Within ML-r2SCAN shifted to the HSE06 gap+SOC, CsAuPo (Pmma, no. 51) is found to have a refractive index nc at 589 nm of 3.68.
Within ML-r2SCAN and r2SCAN+rVV10, Rb₂AgTaS₄ (Fddd, no. 70) is found to have a refractive index n of 1.95.
Within ML-r²SCAN, TaRuRh₂ (P4/mmm, no. 123) is found to have a reflectivity at 650 nm of 56.4 %.
Within ML-r²SCAN, CaZnGa2Al (Imm2) is found to have an ε″ (interband, 0.5 eV) of 17.9.